Task: estimate the ML-r2SCAN result for SrAl<sub>2</sub>O<sub>4</sub> (strontium monoaluminate) in Fd-3m, No. 227.
Answer: isotropic average of the lattice thermal conductivity tensor at 300 K without isotopic disorder (phonon Boltzmann equation, r2SCAN meta-GGA) 4.2 W/(m·K)

Task: estimate the ML-r2SCAN+rVV10 result for Ga<sub>2</sub>Ra<sub>2</sub>Se<sub>5</sub> in Fdd2, No. 43 (at 300 K).
Answer: κ<sub>L</sub> (isotopically pure) 0.55 W/(m·K)